Q: What does ML-r²SCAN+rVV10 give for Li₃AgSnS₄ (P1)?
A: The hole effective mass m_p* is 1.47 m_e.

Task: estimate the ML-r²SCAN+U result for RbMgFeF₆ (P-42c).
Answer: hole effective mass m_p* 19.5 m_e

Task: estimate the ML-r²SCAN+rVV10 result for Cs₃Y₃TeS₈ (P1).
Answer: hole effective mass m_p* 2.01 m_e

Q: What does ML-r²SCAN+rVV10 give for CdCr2SeS3 (Imm2)?
A: The hole effective mass m_p* is 1.77 m_e.

Q: What does ML-r²SCAN give for Ni2CaO3 (Cmc21)?
A: The hole effective mass m_p* is 2.97 m_e.

Task: estimate the ML-r²SCAN+rVV10 result for Tl3Bi2AsSe6 (C2/m).
Answer: hole effective mass m_p* 0.231 m_e

Task: estimate the ML-r²SCAN+rVV10 result for K₂Be₃TlIn₃Cl₁₂ (P2/c).
Answer: hole effective mass m_p* 3.4 m_e

Task: estimate the ML-r²SCAN+rVV10 result for ordered Mg₀.₅Hg₀.₅Te (F-43m).
Answer: hole effective mass m_p* 0.59 m_e

Q: What does ML-r²SCAN+rVV10 give for BiHg₄O₂Cl₅ (P2₁/c)?
A: The hole effective mass m_p* is 2.32 m_e.

Task: estimate the ML-r²SCAN result for HoBeB₅O₁₀ (P2₁/c).
Answer: hole effective mass m_p* 9.2 m_e

Task: estimate the ML-r²SCAN+rVV10 result for Tl₂BiScS₄ (P2₁/c).
Answer: hole effective mass m_p* 0.51 m_e

Q: What does ML-r²SCAN give for Rb₂V₈O₂₁ (C2/m)?
A: The hole effective mass m_p* is 5.9 m_e.

Task: estimate the ML-r²SCAN+rVV10 result for Si₁₅BH₄N₂₂ (R3).
Answer: hole effective mass m_p* 5.7 m_e

Task: estimate the ML-r²SCAN+rVV10 result for C₁₅H₁₂ClNO₅ (P-1).
Answer: hole effective mass m_p* 9.2 m_e

Task: estimate the ML-r²SCAN+rVV10 result for Rb₅NaO₂Se (P4/mmm).
Answer: hole effective mass m_p* 2.62 m_e

Q: What does ML-r²SCAN+rVV10 give for Sn₁₆H₁₃AgFN₃O₂S (P-1)?
A: The hole effective mass m_p* is 1.06 m_e.